| formula | method | remark | n-type Schottky barrier [eV] |
|---|---|---|---|
| Ir(110)/Ag2MoO4(110) | ML-r2SCAN+rVV10 with HSE06 band edges | this method failed a lab check | 1.93 |
| Ru(0001)/NaLuS2(10-14) | ML-r2SCAN+rVV10 with HSE06 band edges | this method failed a lab check | 0.75 |
| LaMg2(110)/6H SiC(10-10) | ML-r2SCAN+rVV10 with HSE06 band edges | this method failed a lab check | 1.46 |
| Cmcm Hf3AlN(001) on Fm-3m LiF(100), fit 2 | ML-r2SCAN+rVV10 with HSE06 band edges | this method failed a lab check | 4.56 |
| Au(111)/TeO2(100) | ML-r2SCAN+rVV10 with HSE06 band edges | this method failed a lab check | 2.08 |
| RuAl(110)/KTaO3(110) | ML-r2SCAN+rVV10 with HSE06 band edges | this method failed a lab check | -0.11 |
| V3Sn(110)/SrZrN2(10-14), coincidence cell 2 | ML-r2SCAN+rVV10 with HSE06 band edges | this method failed a lab check | -0.27 |
| W5Si3(110)/Zn2SnO4(001) [spinel (100)] | ML-r2SCAN+rVV10 with HSE06 band edges | this method failed a lab check | 0.01 |
| HoRh(110)/As2Te3(001) | ML-r2SCAN+rVV10 with HSE06 band edges | this method failed a lab check; 4f levels left out | 0.11 |
| Pt(111)/Na3AgO2(001) | ML-r2SCAN+rVV10 with HSE06 band edges | this method failed a lab check | 1.78 |
| PdSi(011)/Sr3P2O8(0001) | ML-r2SCAN+rVV10 with HSE06 band edges | this method failed a lab check | 3.79 |
| I41md TaP(001) on Pnma YAlO3(001) | ML-r2SCAN+rVV10 with HSE06 band edges | this method failed a lab check | 2.96 |
| I4/mmm WSi2(101) on P21/c ZrO2(110) | ML-r2SCAN+rVV10 with HSE06 band edges | this method failed a lab check | 1.33 |
| δ-NbN(100)/AlGaAs2(112) [zincblende (110)], coincidence cell 2 | ML-r2SCAN+rVV10 with HSE06 band edges | this method failed a lab check | 1.14 |
| Sc3InN(100)/Sr2ZnN2(001) | ML-r2SCAN+rVV10 with HSE06 band edges | this method failed a lab check | 0.33 |
| Ti(0001)/In2Ge2O7(110), coincidence cell 3 | ML-r2SCAN+rVV10 with HSE06 band edges | this method failed a lab check | -0.28 |
| YbIn(110)/PbZrO3(100) | ML-r2SCAN+rVV10 with HSE06 band edges | this method failed a lab check | 1.11 |
| P63/mcm Zr5Al3C(10-10) on F-43m ZnTe(110) | ML-r2SCAN+rVV10 with HSE06 band edges | this method failed a lab check | 0.77 |
| Pm-3m CoAl(110) on P-31m CdAs2O6(10-10) | ML-r2SCAN+rVV10 with HSE06 band edges | this method failed a lab check | 0.28 |
| WN(0001)/ferroelectric orthorhombic ZrO2(100) | ML-r2SCAN+rVV10 with HSE06 band edges | this method failed a lab check | 1.34 |
| R-3c LaCuO3(01-12) on Pnma Sb2Se3(100) | ML-r2SCAN+rVV10 with HSE06 band edges | this method failed a lab check | 0.88 |
| P4/mmm NbIr(101) on Pnma SrH2(100) | ML-r2SCAN+rVV10 with HSE06 band edges | this method failed a lab check | 1.28 |
| CoSi(111)/BaTiF6(11-20) | ML-r2SCAN+rVV10 with HSE06 band edges | this method failed a lab check | 0.61 |
| TaTe2(20-1)/LaP(100) | ML-r2SCAN+rVV10 with HSE06 band edges | this method failed a lab check | 0.02 |
| Pmmn Cu3Al(100) on P42/mnm MgSb2O6(101) | ML-r2SCAN+rVV10 with HSE06 band edges | this method failed a lab check | 0.00 |
| PdCoO2(01-12)/SrZrN2(10-14) | ML-r2SCAN+rVV10 with HSE06 band edges | this method failed a lab check | 0.51 |
| Ir2Si(001)/ZnSiN2(120) | ML-r2SCAN+rVV10 with HSE06 band edges | this method failed a lab check | 2.55 |
| TiN(100)/Rb2HgO2(001) | ML-r2SCAN+rVV10 with HSE06 band edges | this method failed a lab check | 1.77 |
| CuSe2(010)/Cu2ZnSiTe4(103) | ML-r2SCAN+rVV10 with HSE06 band edges | this method failed a lab check | 0.74 |
| Zr2Si(101)/WSe2(0001) | ML-r2SCAN+rVV10 with HSE06 band edges | this method failed a lab check | 0.43 |
| P6/mmm YbSi2(11-20) on P-3m1 La2O3(0001) | ML-r2SCAN+rVV10 with HSE06 band edges | this method failed a lab check | 1.83 |
| TaB2(10-11)/rhombohedral Al2O3(01-12) | ML-r2SCAN+rVV10 with HSE06 band edges | this method failed a lab check | 3.62 |